Surrogate-model predictions

We ran surrogate r²SCAN+rVV10 on YNiBi (100)/GaSb (110) and found that its work of separation is 1.2 J/m². We ran surrogate r²SCAN+rVV10 on I4/mcm Mo5Ge3(101) on R-3c InBO3(10-11) (remark: this method failed a lab check: work of separation) and found that its work of separation is 2 J/m². We ran surrogate r²SCAN+rVV10 on Cmcm Nb2B3(010) on C2/m As2Te3(001) (remark: this method failed a lab check: work of separation) and found that its work of separation is 2.9 J/m². We ran surrogate r²SCAN+rVV10 on HfMo2 (100)/ScGe (111) and found that its work of separation is 3.4 J/m². We ran surrogate r²SCAN+rVV10 on Sr2Nb2O7 (010)/Cu2S (101) and found that its work of separation is 0.5 J/m². We ran surrogate r²SCAN+rVV10 on YH2 (111)/Hf (10-10) and found that its work of separation is 2.3 J/m². When Fm-3m ThN(111) on I4/mmm TiH2(112) is calculated with surrogate r²SCAN+rVV10, the work of separation is 2.4 J/m². We ran surrogate r²SCAN+rVV10 on NdSe (100)/ScAuSn (100) (remark: this method failed a lab check: work of separation) and found that its work of separation is 1.3 J/m². When Pb(001) on Mo-ended Mo3Si(110) (A15 structure) is calculated with surrogate r²SCAN+rVV10 (remark: this method has passed no lab check, and failed one on pairs that react), the work of separation is 2.6 J/m². When Pm-3m NdHg(100) on P-4m2 CdZnTe2(001) [zincblende (100)] is calculated with surrogate r²SCAN+rVV10 (remark: this method failed a lab check: work of separation), the work of separation is 1.7 J/m². We ran surrogate r²SCAN+rVV10 on the interface between Y (0001) and rock salt-type NbN (001) (remark: this method has passed no lab check, and failed one on pairs that react) and found that its work of separation is 2.7 J/m². We ran surrogate r²SCAN+rVV10 on NbGe2 (10-11)/TlAgTe (100) (remark: this method failed a lab check: work of separation) and found that its work of separation is 1 J/m². When CoAsS (010)/AgCuS (010) is calculated with surrogate r²SCAN+rVV10, the work of separation is 1.1 J/m². We ran surrogate r²SCAN+rVV10 on P63mc CdSe(11-20) on I-43d Sc4C3(100) and found that its work of separation is 1.6 J/m². When Fm-3m Au(110) on Fd-3m Bi2Ru2O7(100) is calculated with surrogate r²SCAN+rVV10, the work of separation is 1.3 J/m². When CaGe2O5 (100)/hexagonal GaN (11-20) is calculated with surrogate r²SCAN+rVV10, the work of separation is 1.1 J/m².